ML-r²SCAN with hybrid band edges gives Al0.9Er0.1O0.91N0.39 on top of 4H-SiC (remark: a learned potential made the glass; this method failed a lab check; 4f levels left out) an electron tunneling barrier of 0.6 eV.
ML-DFT-r2SCAN gives amorphous La54Al46 oxynitride with 24% N (remark: a learned potential made the glass) a ΔE_form of -2.8 eV per atom.
ML-DFT-r2SCAN predicts that RbBaScWO6 [F-43m] has a bulk modulus K of 158 GPa.
ML-HSE06 + SOC gives the junction between InxAl1−xAs (x = 0.75) and AlxGa1−xSb (x = 0.25) grown on InAs(110) (remark: this method failed a lab check) a CBO (second layer relative to the first layer) of 0.9 eV.
ML-DFT-r2SCAN gives Co3Sb2 [P4/mbm, No. 127] an average linear thermal expansion coefficient at 300 K of 16 ×10⁻⁶ K⁻¹.
an ML model of a dielectric-dependent hybrid + SOC predicts that the junction between Ba0.5Sr0.5Zr0.5Ti0.5O3 and lanthanum scandate grown on KTaO3(001) (remark: this method failed a lab check) has a CBO (second layer relative to the first layer) of 2.0 eV.
ML-r²SCAN+rVV10 predicts that the PbBi2Te4 bilayer (remark: this method failed a lab check) has an energy per unit area required to separate the layers of 0.31 J m-2.
ML-r²SCAN+rVV10 predicts that a-Ga39Te40Se21 (remark: a learned potential made the glass) has a per-atom formation energy of -0.4 eV per atom.